| formula | symmetry | system | functional | remark | result |
|---|---|---|---|---|---|
| TiB(210) (FeB type)/V(110) interface | - | - | ML-r2SCAN+rVV10 | this method failed a lab check | work of separation 4.87 J/m² |
| N2ReRu | Fm-3m | (311) surface | ML-r2SCAN+rVV10 | - | surface energy σ 2.09 J/m² |
| K2NaMoF6 | No. 225 | - | ML-r2SCAN+U | - | E_form -3.01 eV atom⁻¹ |
| AlAs0.0625P0.0625Sb0.875/Cd0.9375Zn0.0625Se, coherently strained to (001)-oriented GaSb | - | - | ML-HSE06+SOC | this method failed a lab check | CBO (Zn0.0625Cd0.9375Se relative to AlAs0.0625P0.0625Sb0.875) -1.16 eV |
| Ca4Y2WO8F4 | No. 2 | vanadium-for-W substitution, at the defect's most favorable μ limit | ML-r2SCAN+rVV10 with HSE06 band edges | further charges may be stable | energy of defect formation with the Fermi level at the gap centre 0.84 eV |
| Ag5Pd4 | I4/mmm | - | ML-DFT-PBEsol | - | ρ(300 K) 2.87 micro-ohm cm |
| (010)-oriented Cs2Ag2Cd3O5 surface | No. 2 | - | ML-DFT (r2SCAN) | - | ionization energy 3.63 eV |
| non-crystalline Y0.45Zr0.44Ta0.11O1.83 | - | - | ML-DFT (r2SCAN) | a learned potential made the glass | static dielectric constant ε_0 21.5 |
| non-crystalline silicon-carbon-hydrogen (12 at.% Si, 78 at.% C and 10 at.% H, density 2.656 g/cm³) | - | - | ML-r2SCAN+rVV10 | a learned potential made the glass | energy of formation ΔE_f 0.50 eV atom⁻¹ |
| MgSiN2 | No. 15 | V_N | ML-hybrid DFT (HSE06) | further charges may be stable | (0/+1) defect level above the top of the valence band 3.87 eV |
| Rh | No. 194 | Y as a dilute alloying solute | ML-DFT (r2SCAN) | - | E_sol relative to the pure solute element -1.18 eV |
| non-crystalline Hf0.57B0.34Zr0.09O1.83 | - | - | ML-r2SCAN+rVV10 | a learned potential made the glass | modulus of elasticity 120 GPa |
| hexagonal NiSb(10-10)/monoclinic Ga4GeO8(001) junction | - | - | ML-r2SCAN+rVV10 | this method failed a lab check | work of separation 0.65 J/m² |
| crystalline Cd3Y on amorphous HfO2 | - | - | ML-DFT (r2SCAN) | a learned potential made the glass; this method failed a lab check | Φ_m,eff 3.49 eV |
| CoRhZnAl | No. 216 | - | ML-DFT (r2SCAN) | - | bulk modulus B_0 173 GPa |
| (10-11)-oriented Sc3BeGa3S surface | No. 156 | - | ML-DFT (r2SCAN) | - | surface energy σ 1.27 J/m² |
| P4/nmm PrOI(001) on R-3c AlF3(01-12) | - | - | ML-r2SCAN+rVV10 with HSE06 band edges | 4f levels left out | VBO (PrOI relative to AlF3) 6.30 eV |
| Cr3Bi2S | No. 1 | - | ML-DFT (r2SCAN) | - | ρ(300 K) 106 micro-ohm cm |
| TlK3SiO4 | No. 88 | V_O | ML-r2SCAN with HSE06 band edges | further charges may be stable | (0/+1) defect level above the top of the valence band 1.89 eV |
| Dy6Co2In | Immm | - | ML-DFT (r2SCAN) | - | modulus of elasticity in shear 30.1 GPa |
| BaAg2CO4 | No. 23 | - | ML-r2SCAN+rVV10 | without LO-TO splitting | top zone-centre optical mode 1277 1/cm |
| CaRuF5 | No. 14 | - | ML-DFT (r2SCAN) | - | predicted band gap 0.79 eV |
| non-crystalline silicon titanium scandium oxynitride (Ti/(Si+Ti+Sc) = 0.33, Sc/(Si+Ti+Sc) = 0.13, N/(N+O) = 0.13) | - | - | ML-DFT (r2SCAN) | a learned potential made the glass | predicted gap with tail states 2.47 eV |
| (10-1)-oriented Cs2YBiTe4 surface | No. 10 | - | ML-r2SCAN+rVV10 | - | surface energy σ 0.33 J/m² |